Rough figures, taken from calculations and perturbed at random

compound, symmetry, case, functional, remark, result
α-GaN, -, As on the N site paired with the Ga vacancy, approximate HSE06, As_N–v_Ga can rearrange into a lower defect, stabilization energy of the pair in As_N(0) + v_Ga(-2) → As_N–v_Ga(-2) 2.55 eV
zinc-blende InP, -, single In vacancy directly beside substitutional Se on the P site, approximate HSE06, Se_P–v_In(+1) can rearrange into a lower defect; Se_P–v_In can rearrange into a lower defect; v_In(0) can rearrange into a lower defect; the host may rearrange around v_In(0); v_In can rearrange into a lower defect, Fermi-level-dependent binding energy at the valence band's top 0.68 eV
HfO2, Pca21, Al_Hf-Y_Hf complex, approximate HSE06, the host may rearrange around Al_Hf–Y_Hf(+2); the host may rearrange around Al_Hf(+1); the host may rearrange around Y_Hf(+1), defect-pair binding energy for Al_Hf(+1) + Y_Hf(+1) → Al_Hf–Y_Hf(+2) 1.7 eV
beta-Ga2O3, C2/m, F_O substitutional defect with the Ca-on-Ga substitution as its nearest neighbour, approximate HSE06, -, equilibrium binding energy at the conduction band's bottom 0.74 eV
alpha-quartz SiO2, P3221, H at an interstitial site and the Al_Si substitutional defect on neighbouring sites, approximate HSE06, -, equilibrium binding energy at the valence band's top 0.55 eV
corundum (Al2O3), -, C at a site normally held by O and Si occupying one Al site on neighbouring sites, approximate HSE06, C_O–Si_Al(+5) has rearranged away from the named sites; C_O–Si_Al(+5) may not be converged; the host may rearrange around C_O–Si_Al(+5); C_O(+4) may not be converged, binding energy associated with C_O(+4) + Si_Al(+1) → C_O–Si_Al(+5) -0.91 eV
wurtzite AlN, P63mc, Y occupying one Al site and Ti substituting for Al side by side, approximate HSE06, -, binding energy with pair and constituents neutral -0.19 eV
4H-SiC, P63mc, P-on-Si substitution in the first coordination shell of substitutional P on the C site, approximate HSE06, -, stabilization energy of the pair in P_C(+1) + P_Si(+1) → P_C–P_Si(+2) -0.84 eV
"Hf0.5Zr0.5O2 in hafnia's polar orthorhombic form, with Hf and Zr in alternate (001) planes", -, Al at a site normally held by Zr as a nearest neighbour of Sc substituting for Hf, approximate HSE06, Al_Zr–Sc_Hf can rearrange into a lower defect, Fermi-level-dependent binding energy at the conduction band's bottom 0.45 eV
silicon, -, B_Si substitution paired with substitutional Ge on the Si sublattice, approximate HSE06, -, binding energy (Fermi level at the valence band's top) 0.04 eV
2H-MoS2, P63/mmc, Cl on S's site next to Cl on S's site, approximate HSE06, -, neutral-state association energy 0.27 eV
bixbyite In2O3, -, substitutional titanium on the indium sublattice next to interstitial oxygen, approximate HSE06, -, complex binding energy for total charge +1 0.34 eV